Predictions of a model fitted to DFT for possibly hypothetical materials (not first-principles results).

Formula & Functional & Remark & W_sep [J m-2] \\
\hline
Cu3Au(111) on OsB2(210) (ruthenium diboride structure) & ML-r2SCAN+rVV10 & this method failed a lab check & 2.87 \\
interface between Pb (001) and cubic perovskite-type KTaO3 (110) & ML-r2SCAN+rVV10 & this method failed a lab check & 0.37 \\
interface between Ru (0001) and molybdenum disilicide-type MoSi2 (110) & ML-r2SCAN+rVV10 & this method failed a lab check & 5.06 \\
interface between Hf (0001) and rock salt-type NaF (110) & ML-r2SCAN+rVV10 & this method failed a lab check & 0.99 \\
interface between Cu (001) and TiSi2 (010) (C54 type) & ML-r2SCAN+rVV10 & this method failed a lab check & 3.13 \\
interface between K (110) and Sr-terminated orthorhombic perovskite-type SrSnO3 (010) & ML-r2SCAN+rVV10 & this method failed a lab check & 0.49 \\
interface between Ta (110) and fluorite-type PbF2 (111) & ML-r2SCAN+rVV10 & this method failed a lab check & 1.57 \\
interface between Pt (001) and molybdenum disilicide-type WSi2 (110) & ML-r2SCAN+rVV10 & this method failed a lab check & 5.00 \\
interface between Cu3Au (111) and MnP-type NiGe (111) & ML-r2SCAN+rVV10 & this method failed a lab check & 2.51 \\
interface between CuAu (101) and Nb-terminated aluminium diboride-type NbB2 (0001) & ML-r2SCAN+rVV10 & this method failed a lab check & 4.06 \\
interface between Nb (110) and C49-type HfSi2 (101) & ML-r2SCAN+rVV10 & this method failed a lab check & 3.95 \\
interface between Na (110) and paratellurite-type TeO2 (101) & ML-r2SCAN+rVV10 & this method failed a lab check & 1.52 \\
interface between Co (0001) and Ti-terminated orthorhombic perovskite-type CaTiO3 (010) & ML-r2SCAN+rVV10 & this method failed a lab check & 1.55 \\
Pt(001) on Al-ended Ti3AlC2(0001) (312 MAX structure) & ML-r2SCAN+rVV10 & this method failed a lab check & 5.21 \\
interface between Cu (001) and Pd-terminated delafossite-type PdCoO2 (0001) & ML-r2SCAN+rVV10 & this method failed a lab check & 4.20 \\
Ni(111) on CoSi(001) (FeSi structure) & ML-r2SCAN+rVV10 & this method failed a lab check & 4.07 \\